Wherever a method is named below, the value is a machine-learned estimate of what it would give, not a calculation or measurement. Some random noise has been added.

For SiGe, ordered as zinc blende (the real alloy is random) containing one Au atom in place of a host Ge atom and one Ag atom in an interstitial position as nearest neighbours, the binding energy (drop in energy from two distant neutral defects to one neutral pair) at the surrogate HSE06 level of theory is 1.2 eV.
For a defect pair in SiGe, ordered as zinc blende (the real alloy is random) with the C_i defect next to the vanadium interstitial, we find the surrogate HSE06 binding energy (cost of moving the two defects far apart, all species neutral) to be 2.1 eV.
As for the first-neighbour pair formed by Al at a site normally held by Si and Na substituting for Si in SiGe, ordered as zinc blende (the real alloy is random), the binding energy (energy released when two neutral defects form a neutral pair) with surrogate HSE06 comes out at 0.9 eV.
As for Al at an interstitial site and the Bi-on-Ge substitution in adjacent positions in the SiGe (F-43m) lattice, the pair stabilization energy (energy saved by combining two neutral defects into a neutral complex) with surrogate HSE06 comes out at 0.1 eV.
The surrogate HSE06 prediction for the interstitial trapping energy (energy before capture minus energy after, neutral charge states throughout) of a vacancy whose nearest neighbours include two Ga in Ge (Fd-3m) after capturing Cr at an interstitial site is 2.9 eV.
The surrogate HSE06 value of the neutral-pair binding energy (positive when the pair is more stable than its separate neutral parts) for one Mg atom in place of a host Ge atom and one B atom in place of a host Ge atom side by side in germanium is about 0.28 eV.
Question: For substitutional Ru on the Ge site next to Cr occupying one Ge site in SiGe, ordered as zinc blende (the real alloy is random), what is the association energy (energy released on pairing, with all species neutral) in surrogate HSE06? Answer: 0.35 eV.
Density functional theory with surrogate HSE06 puts the cumulative binding energy for a vacancy decorated with one Zn and two Ge on adjacent substitutional sites in Si (remark: all defects neutral) at 2.7 eV.
At the surrogate HSE06 level, the defect-pair binding energy for a substitutional Pt atom next to Si on the Ge sublattice in Ge (remark: all defects neutral) is 0.2 eV.
The interstitial trapping energy (energy before capture minus energy after, neutral charge states throughout) for the Mo_i defect bound to the vacancy-dopant cluster Al4V in Ge (Fd-3m), according to surrogate HSE06, is about 2.6 eV.
Surrogate HSE06 | Pt on a host lattice site with the Li interstitial as its nearest neighbour in Si | pairing energy (isolated neutral defects minus neutral pair, positive if bound) | 1.7 eV
Modelling a pair of adjacent defects in germanium comprising a single Ru interstitial and an extra F atom between lattice sites with surrogate HSE06, one finds that the neutral-pair binding energy is about 1.00 eV.
The surrogate HSE06 functional places the defect-pair binding energy (all species neutral, positive for attraction) for silicon with a single S atom replacing Si sitting right next to the Ru interstitial at 0.80 eV.
As for Sn substituting for Si as a nearest neighbour of the Si vacancy in SiGe (remark: all defects neutral), the pair binding energy with surrogate HSE06 comes out at about 0.20 eV.
The surrogate HSE06 data give the pair binding energy (energy of the isolated neutral defects minus that of the neutral pair) for Ca on the Ge sublattice next to Mg occupying one Ge site in Ge as about 2.3 eV.
The surrogate HSE06 data give the neutral complex binding energy for a defect pair in SiGe (F-43m) with an extra vanadium atom between lattice sites next to substitutional Cu on the Si site as 2.0 eV.
